Predictions of a model fitted to DFT for materials that may not exist:

We ran ML-hybrid DFT (HSE06) on tetragonal HgSc4GeTe4As5 (P4/nmm) and found that its predicted band gap is 0.00 eV.
When monoclinic TiTeO3 (P21/m) is calculated with ML-evGW0, the predicted band gap is 2.65 eV.
When monoclinic CuMnMg3GeO6 (Pm) is calculated with ML-hybrid DFT (HSE06), the predicted band gap is 1.96 eV.
We ran ML-hybrid DFT (HSE06) on tetragonal Hg3SnTl4Li4I16 (I4/mmm) and found that its predicted band gap is 1.88 eV.
When monoclinic TaLi3O4 (C2/m) is calculated with ML-hybrid DFT (HSE06), the predicted band gap is 5.63 eV.
We ran ML-hybrid DFT (HSE06) on Rb2CdCuCl6 (I4/mmm) and found that its predicted band gap is 2.46 eV.
We ran ML-DD-r2SCANH with spin-orbit coupling on trigonal LuSrNaF6 (P3) and found that its predicted band gap is 11.26 eV.
We ran ML-hybrid DFT (HSE06) on orthorhombic Zn10Be5Mn12O27 (Cmc21) and found that its predicted band gap is 2.33 eV.